{"formula": "As3MnAlS7", "sg": "P63", "xc": "ML-r2SCAN and HSE06", "electronic contribution to the dielectric constant": 5.9}
{"formula": "rhombohedral Ge2Si3As", "sg": "R-3m", "case": "at T = 300 K", "xc": "ML-r2SCAN+rVV10", "monoisotopic lattice thermal conductivity [W/(m K)]": 40}
{"formula": "N10H10Hf", "sg": "P21/c", "xc": "ML-r2SCAN+rVV10", "CBM effective mass [m_e]": 5}
{"formula": "largely disordered Hf3Ir on amorphous HfSiO4 with 4.5 O/nm² between them", "xc": "ML-DFT-r2SCAN", "remark": "a learned potential made the glass; this method failed a lab check", "effective work function [eV]": 3.9}
{"formula": "tetragonal Hg2Zn3K3As7", "sg": "P4/nmm", "xc": "ML-DFT-r2SCAN", "bulk modulus K [GPa]": 37}
{"formula": "Zn0.6875Cd0.3125S0.8125Se0.1875/AlxGa1−xAs (x = 0.6875) interface grown on GaAs(001)", "xc": "ML-HSE06 with spin–orbit coupling", "remark": "this method failed a lab check", "band offset VBM(Zn0.6875Cd0.3125S0.8125Se0.1875) − VBM(Al0.6875Ga0.3125As) [eV]": -1.0}
{"formula": "AlxGa1−xP (x = 0.8125)/AlP interface grown on GaAs(001)", "xc": "ML-HSE06 with spin–orbit coupling", "remark": "this method failed a lab check", "band offset CBM(AlP) − CBM(Al0.8125Ga0.1875P) [eV]": -0.1}
{"formula": "orthorhombic Au2Pd8B", "sg": "Imm2", "xc": "ML-DFT-PBEsol", "predicted band-gap energy [eV]": 0.0}